Neural-network predictions for possibly hypothetical materials (not simulated directly):

La4BaS5 (#12), (10-1) surface by ML-r2SCAN+rVV10 -> WF 1.94 eV